Machine-learning estimates, not calculations

4H-SiC (P6₃mc), defect pair of a Si-on-C antisite defect and a Zn-for-C substitution by ML-estimated HSE06 -> binding energy (positive if they attract) (Si_C(+1) + Zn_C(+1) → Si_C–Zn_C(+2)) 1.22 eV